# Estimates from a network trained on simulations for possibly hypothetical materials

compound & symmetry & system & functional & E$_f$ [eV] \\
\hline
LiRhP$_2$O$_7$ & P2$_1$ & neutral V$_{O}$, oxygen chemical potential at its upper limit & ML-DFT-PBEsol & 3.53 \\
Nb$_3$Sb & Pm-3n & neutral V$_{Nb}$, niobium chemical potential at its upper limit & ML-DFT-r2SCAN & 2.44 \\
SnAuGa & P-62m & neutral V$_{Ga}$, gallium chemical potential at its upper limit & ML-DFT-r2SCAN & 0.18 \\
La2MnHfTe6 & P21/c & neutral La vacancy, La-rich & ML-DFT-r2SCAN & 5.70 \\
MnNi$_3$ & Pm-3m & neutral V$_{Mn}$, manganese chemical potential at its upper limit & ML-DFT-r2SCAN & 2.83 \\
Ti2Be2C3 & P-3m1 & neutral C vacancy, C-rich & ML-DFT-r2SCAN & 0.83 \\
Pd$_8$Ga$_2$Te & Pm & neutral V$_{Te}$, tellurium chemical potential at its upper limit & ML-DFT-r2SCAN & 2.36 \\
Li$_4$C$_4$Bi & R-3m & neutral V$_{C}$, carbon chemical potential at its upper limit & ML-DFT-r2SCAN & 2.36 \\
La2(SeO3)3 & P21/c & neutral La vacancy, La-rich & ML-DFT-r2SCAN & 13.37 \\
LiCd$_2$AlS$_4$ & I-42m & neutral V$_{Al}$, aluminum chemical potential at its upper limit & ML-r2SCAN+rVV10 & 6.69 \\
PtVO3 & R-3 & neutral O vacancy, O-rich & ML-r2SCAN+U & 3.59 \\
OLa$_5$C$_6$ & C2/m & neutral V$_{O}$, oxygen chemical potential at its upper limit & ML-DFT-r2SCAN & 5.47 \\
Ba3IrAu & R3 & neutral Ir vacancy, Ir-rich & ML-DFT-r2SCAN & 0.41 \\
KMoSbO$_5$ & P2$_1$/c & neutral V$_{Mo}$, molybdenum chemical potential at its upper limit & ML-DFT-r2SCAN & 10.12 \\
Ti$_3$Se$_4$ & P6$_3$/m & neutral V$_{Ti}$, titanium chemical potential at its upper limit & ML-DFT-r2SCAN & 2.25 \\
TiW$_3$ & I4/mmm & neutral V$_{Ti}$, titanium chemical potential at its upper limit & ML-DFT-r2SCAN & 3.84 \\
Sc3NiZn2 & P4/mmm & neutral Sc vacancy, Sc-rich & ML-DFT-r2SCAN & 2.13 \\
Sc$_{12}$TlAs$_2$SeO$_6$ & P2$_1$/m & neutral V$_{O}$, oxygen chemical potential at its upper limit & ML-DFT-r2SCAN & 6.32 \\
Te$_2$Mg$_3$AgTh$_4$ & P-4m2 & neutral V$_{Te}$, tellurium chemical potential at its upper limit & ML-DFT-r2SCAN & 3.76 \\
RbCeFeS3 & Cmcm & neutral S vacancy, S-rich & ML-DFT-r2SCAN & 3.74 \\
Ba$_5$DyHf$_4$O$_{15}$ & P-62m & neutral V$_{O}$, oxygen chemical potential at its upper limit & ML-DFT-r2SCAN & 0.06 \\
CaAu$_3$In$_4$ & P4/mmm & neutral V$_{Au}$, gold chemical potential at its upper limit & ML-DFT-r2SCAN & 0.85 \\
Sr$_2$InO & Cmcm & neutral V$_{In}$, indium chemical potential at its upper limit & ML-r2SCAN+rVV10 & 1.49 \\
Hf$_6$MgN & P-1 & neutral V$_{N}$, nitrogen chemical potential at its upper limit & ML-DFT-r2SCAN & 4.10 \\